Rough figures, taken from calculations and perturbed at random

According to approximate HSE, W replacing Hf paired with Ba replacing Hf (W_{Hf}–Ba_{Hf}) in baddeleyite-type HfO2 (remark: the host may rearrange around Ba_Hf(0)) has an E_bind for neutral pair from neutral constituents (energy cost of separating the pair) of 4.59 eV. According to approximate HSE, Cl on C's site next to a vacancy of Si in 4H-SiC (P63mc) (remark: v_Si can rearrange into a lower defect) has an E_bind for neutral pair from neutral constituents (energy cost of separating the pair) of 7.59 eV. According to approximate HSE, an O interstitial paired with a substitutional N dopant (O_{i}–N_{Si}) in Si has an E_bind for EF = Ev + Eg/2 (energy cost of separating the pair) of 1.15 eV.